Note: every value here is a machine-learned estimate of the named method's result; none was calculated or measured. Some random noise has been added.

Question: For the Si_Se substitutional defect paired with H at a site normally held by Se at nearest-neighbour distance in monolayer MoSe2, what is the defect binding energy (pair and separate parts all uncharged, positive means bound) in surrogate HSE06? Answer: 1.0 eV.
Within the surrogate HSE06 approximation, the pair binding energy (energy of the isolated neutral defects minus that of the neutral pair) for the nearest-neighbour configuration of interstitial Mn and an interstitial Cu atom in Ga2O3 takes the value -0.3 eV.
Turning to a defect pair in monolayer WSe2 with the Sb-on-Se substitution next to the F-on-Se substitution, the surrogate HSE06 association energy (energy released on pairing, with all species neutral) amounts to 2.1 eV.
For the first-neighbour pair formed by an interstitial Cr atom and an extra Cl atom between lattice sites in rock-salt MgO, the neutral-pair binding energy expected from surrogate HSE06 is about 6.65 eV.
As for Pd at a site normally held by W and an extra O atom on the monolayer in adjacent positions in the monolayer WS2 lattice, the pair binding energy (energy of the isolated neutral defects minus that of the neutral pair) with surrogate HSE06 comes out at 1.3 eV.
Question: For an extra Au atom between lattice sites and interstitial Nb on neighbouring sites in SiC (F-43m), what is the pair binding energy (neutral charge states, negative if unbound) in surrogate HSE06? Answer: about 2.71 eV.
